Estimates, from a fitted model

Table. ML-estimated melting point [kelvins].
Cu3Bi 943
TlI3 487
R-3 Tb3YO6 2552
MoCl4 557
Cs3YI6 974
MnZn3Br8 660
K4Li2Ga3SbAs4 1044
KCs3F4 962
InTl9Te6 819
PbSe0.2S0.8O3 1006
K3LaBr6 895
ScCa2 1061
Y4Bi3 2018
Rb1.72Cs0.28TeBr6 954
MgNb2F12 590
In8CoS2 739